Crystal, Space group, Case, Theory, Remark, Result
NiAgAsPO8, No. 12, -, ML-r2SCAN+U and HSE06, -, ε_inf 4.8
CsRb4CuP2, No. 194, -, ML-r2SCAN+rVV10, -, enthalpy of formation -0.4 eV per atom
Ca3Y3MnBiIr, No. 11, -, ML-r2SCAN, -, bulk modulus B_0 42 GPa
(211) Mg2Zn11 surface, No. 200, -, ML-r2SCAN, -, work function 4.2 eV
Ibam SiS2(110) on Pn-3m Ag2O(110), -, -, ML-r2SCAN+rVV10, this method failed a lab check, work of separation (WoS) 0.4 J/m²
InGaSe3S2, No. 9, -, ML-r2SCAN, -, high-frequency dielectric constant ε_∞ (r2SCAN) 6.6
(010) PbRh3O6 surface, No. 63, -, an ML model of the study of adsorption in HSE06 (starting from r2SCAN's structures), -, OH adsorption energy (HSE06) 1.5 eV
BaSr2(AsO4)2, No. 14, "neutral oxygen vacancy defect, O-rich", ML-r2SCAN, -, formation enthalpy 2.6 eV